Surrogate-model predictions for known or invented materials:

Within ML-r2SCAN+rVV10 with HSE06 band edges, the HfRu(110)/Bi12SiO20(100) interface (remark: this method failed a lab check) is found to have an electron barrier of 0.84 eV.